Estimates for ideal, clean interfaces

hexagonal Zn(0001)/orthorhombic Ag2GeS3(100) / ML-predicted r2SCAN+rVV10 (remark: this method failed a lab check: work of separation) / interface separation energy 0.7 J/m^2
orthorhombic CoGe2(111)/cubic K2O(111) / ML-predicted r2SCAN+rVV10 (remark: this method failed a lab check: work of separation) / interface separation energy 0.54 J/m^2
cubic NiMnSb(111)/antiperovskite Ti3AlN(100) / ML-predicted r2SCAN+rVV10 / interface separation energy 3.08 J/m^2
Sb(0001) coating on Li2SiO3(100) / ML-predicted r2SCAN+rVV10 (remark: this method failed a lab check: a work of adhesion's change between two substrates) / work of interfacial separation per unit area 0.22 J/m^2
Pm-3m TmTl(100) on P6/mmm ScB2(0001) / ML-predicted r2SCAN+rVV10 / interface separation energy 4.11 J/m^2
TiO2(101) (I4_1/amd)/orthorhombic CaNb2O4(010) / ML-predicted r2SCAN+rVV10 / interface separation energy 1.43 J/m^2
C15 HfMo2(110)/cubic InAs(110) / ML-predicted r2SCAN+rVV10 (remark: this method failed a lab check: work of separation) / interface separation energy 2.75 J/m^2
TiSi2(010) (Cmcm)/orthorhombic GeS(100) / ML-predicted r2SCAN+rVV10 (remark: this method failed a lab check: work of separation) / interface separation energy 1.59 J/m^2
hexagonal Pd2Si(11-21)/hcp Os(0001) / ML-predicted r2SCAN+rVV10 / interface separation energy 4.25 J/m^2
rhombohedral Bi2GeTe4(0001)/trigonal MgI2(0001) / ML-predicted r2SCAN+rVV10 / interface separation energy 0.23 J/m^2
Cmcm TiSi2(010) on R-3m KLaO2(10-14) / ML-predicted r2SCAN+rVV10 (remark: this method failed a lab check: work of separation) / interface separation energy 0.96 J/m^2
cubic antiperovskite Ca3PN(100)/cubic RbH(100) / ML-predicted r2SCAN+rVV10 / interface separation energy 0.51 J/m^2
cubic NbO(100)/tetragonal CdSiAs2(110) / ML-predicted r2SCAN+rVV10 (remark: this method failed a lab check: work of separation) / interface separation energy 2.13 J/m^2
Fd-3m LiGa(111) on P63/mmc CrSb(10-10) / ML-predicted r2SCAN+rVV10 / interface separation energy 1.09 J/m^2
CsCl-type SmRh(100)/cubic NbC(100) / ML-predicted r2SCAN+rVV10 / interface separation energy 3.24 J/m^2
TiAl(101) coating on LiTaO3(10−10) / ML-predicted r2SCAN+rVV10 (remark: this method failed a lab check: a work of adhesion's change between two substrates) / work of interfacial separation per unit area 2.04 J/m^2
P4/mmm FePt(001) on Pm-3m ScRh3(100) / ML-predicted r2SCAN+rVV10 / interface separation energy 6.03 J/m^2
R-3m MoB2(01-12) on Pnma MoGe2(001) / ML-predicted r2SCAN+rVV10 / interface separation energy 3.38 J/m^2
orthorhombic Pd7Se4(100)/tetragonal Bi2O2Se(112) / ML-predicted r2SCAN+rVV10 (remark: this method failed a lab check: work of separation) / interface separation energy 1.21 J/m^2
tetragonal PdHg(111)/orthorhombic FeAl3Si2(001) / ML-predicted r2SCAN+rVV10 / interface separation energy 3.47 J/m^2
cubic TiC(100)/cubic ScPdSb(110) / ML-predicted r2SCAN+rVV10 (remark: this method failed a lab check: work of separation) / interface separation energy 1.68 J/m^2
stannite Cu2CdGeTe4(001)/rhombohedral RbSmO2(0001) / ML-predicted r2SCAN+rVV10 / interface separation energy 0.41 J/m^2
cubic LaMg2(111)/hexagonal La(0001) / ML-predicted r2SCAN+rVV10 / interface separation energy 1.78 J/m^2
I4/mcm Fe2B(001) on Pm-3n W(100) / ML-predicted r2SCAN+rVV10 / interface separation energy 6.15 J/m^2
tetragonal Mo2B(101)/TiSi2(021) (Cmcm) / ML-predicted r2SCAN+rVV10 / interface separation energy 4.36 J/m^2
cubic LaSb(100)/hexagonal Dy(10-11) / ML-predicted r2SCAN+rVV10 / interface separation energy 1.53 J/m^2
orthorhombic CaTi2O4(021)/tetragonal MnGa(001) / ML-predicted r2SCAN+rVV10 / interface separation energy 2.93 J/m^2
hexagonal PtSn(10-10)/orthorhombic InPO4(011) / ML-predicted r2SCAN+rVV10 (remark: this method failed a lab check: work of separation) / interface separation energy 0.84 J/m^2
cubic MgPd(110)/rhombohedral MoB2(10-14) / ML-predicted r2SCAN+rVV10 / interface separation energy 2.61 J/m^2
RuAl(110) coating on PdSi(111) / ML-predicted r2SCAN+rVV10 (remark: this method has passed no lab check, and failed one on pairs that react) / work of interfacial separation per unit area 3.59 J/m^2
half-Heusler LiAlSi(110)/chalcopyrite MgGeP2(001) / ML-predicted r2SCAN+rVV10 / interface separation energy 1.36 J/m^2
Fd-3m LaMg2(100) on Fm-3m YSe(100) / ML-predicted r2SCAN+rVV10 / interface separation energy 0.98 J/m^2